Estimates only: a machine-learned model predicted what each named method would give, and no value below is a calculation or measurement. Some random noise has been added.

Checked the surrogate HSE06 binding energy (neutral pair relative to its separate neutral parts, positive if bound) for one Re atom in place of a host Hf atom next to interstitial vanadium in hafnon, HfSiO4 and got about 7.68 eV.
If surrogate HSE06 is used for interstitial F captured by the O vacancy in tetragonal SrTiO3 (remark: all defects neutral), the resulting pair binding energy is about 5.88 eV.
The entry for interstitial O as a nearest neighbour of one Sc atom in an interstitial position in ZnTe (F-43m) records the surrogate HSE06 pair stabilization energy (energy saved by combining two neutral defects into a neutral complex) as 2.87 eV.
Estimated neutral-pair binding energy for interstitial Co as a nearest neighbour of the N_O substitutional defect in TiO2 (I41/amd) (surrogate HSE06): 2.6 eV.
In this work, the neutral binding energy (referenced to the two isolated neutral defects, positive if pairing is favoured) for a defect pair in GaAs (F-43m) with the C interstitial next to one Ti atom in an interstitial position at the surrogate HSE06 level is 3.05 eV.
The neutral-pair binding energy (positive when the pair is more stable than its separate neutral parts) that surrogate HSE06 assigns to a single Te atom replacing As and the V_As defect in adjacent positions in the In0.5Ga0.5As, with In and Ga in alternate (001) planes (the real alloy is mostly random) lattice is 0.8 eV.
The short answer is that the surrogate HSE06 binding energy for a single C atom replacing O directly beside the Se_O substitutional defect in Si2N2O (Cmc21) (remark: all defects neutral) is -0.12 eV.
With the surrogate HSE06 functional, the binding energy (separated minus paired, all defects neutral) for a complex of an empty O lattice site and the Zn_Hf substitutional defect at nearest-neighbour separation in Hf0.5Zr0.5O2 in hafnia's polar orthorhombic form, with Hf and Zr in alternate (001) planes works out to about 6.03 eV.
Based on surrogate HSE06, the neutral binding energy (referenced to the two isolated neutral defects, positive if pairing is favoured) for interstitial Li directly beside Cr at an interstitial site in bulk hexagonal BN is estimated at about 1.8 eV.
The surrogate HSE06 result for the defect-pair binding energy of the first-neighbour pair formed by one vanadium atom in an interstitial position and Hf at an interstitial site in SiO2 (remark: all defects neutral) is 1.37 eV.
The pairwise binding energy obtained with surrogate HSE06 for the 1NN complex of Se occupying one O site with the C-on-O substitution in Hf0.5Zr0.5O2 in hafnia's polar orthorhombic form, with Hf and Zr in alternate (001) planes (remark: all defects neutral) is 1.4 eV.
The value we adopt for the surrogate HSE06 defect binding energy (pair and separate parts all uncharged, positive means bound) of litharge-type SnO with the Sn vacancy sitting right next to one Br atom in place of a host O atom is 2.2 eV.
At the surrogate HSE06 level, the binding energy (separated minus paired, all defects neutral) for the first-neighbour pair formed by an interstitial B atom and one As atom in place of a host Y atom in bixbyite Y2O3 is 3.3 eV.
Based on surrogate HSE06, the binding energy (neutral pair relative to its separate neutral parts, positive if bound) for the first-neighbour pair formed by the Na-on-Be substitution and the Nb interstitial in BeO (P63mc) is estimated at 8.6 eV.
Here the neutral-pair binding energy for a defect pair in InP (F-43m) with a single Ga atom replacing In next to an interstitial Ag atom is given by surrogate HSE06 as about 0.17 eV.
If you need the defect-pair binding energy for the nearest-neighbour pair of an empty Sn lattice site and the Sc_i defect in litharge-type SnO (remark: all defects neutral), surrogate HSE06 gives 3.6 eV.
In this work, the pair stabilization energy (energy saved by combining two neutral defects into a neutral complex) for Cu at an interstitial site adjacent to an extra Cr atom between lattice sites in rock-salt MgO at the surrogate HSE06 level is 2.19 eV.
